Estimates, from a fitted model

ML-estimated fundamental gap [eV]
CaTiO$_{0.32}$S$_{2.68}$ = 0.94
AgGa$_{3}$Rb$_{2}$Te$_{6}$ = 1.11
Li$_{2}$GeI$_{6}$ = 1.56
P2$_{1}$3 TiW$_{2}$O$_{8}$ = 3.52
NaNb$_{0.98}$Ta$_{0.02}$O$_{3}$ = 3.44
CsBiS$_{2}$O$_{8}$ = 4.07
Ba$_{0.92}$Ca$_{0.08}$CuSeF = 2.97
Hg2As2Se5 = 1.59
Cu1.99Zn1.03Sn0.99O0.04Se3.96 = 1.01
SnK$_{2}$BaS$_{4}$ = 3.30
PbSn$_{2}$MnS$_{5}$ = 1.07
As$_{0.96}$P$_{0.04}$I$_{3}$ = 2.39
AlNa$_{2}$RbSeO$_{6}$ = 4.87
V$_{2}$KBr$_{3}$O$_{13}$ = 2.40
Sb$_{0.6}$O$_{0.4}$ = 1.40
Mg$_{0.1}$Ba$_{0.9}$O = 4.18